Values estimated by a neural network for real and hypothetical materials (not simulated directly):

According to ML-r2SCAN+rVV10, Bi2HgI6 in P-31m, trigonal has an estimated band-gap energy of 1.9 eV.
At the ML-r2SCAN with hybrid band edges level, the Zr0.8Ti0.2O2/4H-SiC interface (remark: a learned potential made the glass; this method failed a lab check) shows a CBO (barrier for electrons) of 0.0 eV.
According to ML-DFT-r2SCAN, V12Ga16Ni3Ru in C2/m has a plasma energy of 1.7 eV.
According to ML-r2SCAN+rVV10 with HSE06 band edges, monolayer WSi2N4 on Td-WTe2 (remark: this method failed a lab check) has an n-type Schottky barrier height of 1.6 eV.
At the ML-DFT-r2SCAN level, Al2O3 covered by Ta3Ni, with 7 O/nm² at the interface (remark: a learned potential made the glass) shows a work of separation with slabs frozen at the interface geometry of 2.1 J m-2.
According to ML-DFT-r2SCAN, V3S in P42/nbc has an average linear thermal expansion coefficient at 300 K of 8 10⁻⁶/K.
At the ML-HSE06 + SOC level, Cd0.625Mg0.375Te/MgTe on Hg0.625Zn0.375Te(110) (remark: this method failed a lab check) shows a conduction-band edge of the second layer above that of the first layer of 0.7 eV.
According to ML-DFT-HSE06, CdCu2GaS4 in I-42m has an estimated band-gap energy of 0.0 eV.
At the ML-r2SCAN with HSE06's shift level, amorphous Ge–Sb–Te–S (31 at.% Ge, 21 at.% Sb, 19 at.% Te and 29 at.% S) (remark: a learned potential made the glass; this method failed a lab check) shows an estimated Tauc band gap of 0.6 eV.
According to ML-r2SCAN+rVV10, Ge5Sn7O24 in P2 has a shear modulus of 104 GPa.
At the ML-HSE06 + SOC level, the In0.875Ga0.125As–In0.5Al0.375Ga0.125As heterointerface on AlAs0.25Sb0.75(001) (remark: this method failed a lab check) shows a valence-band edge of the first layer above that of the second layer of 0.1 eV.
According to ML-DFT-r2SCAN, crystalline Nb3VN4 on amorphous ZrO2 (remark: a learned potential made the glass) has a work of separation with slabs frozen at the interface geometry of 2.1 J m-2.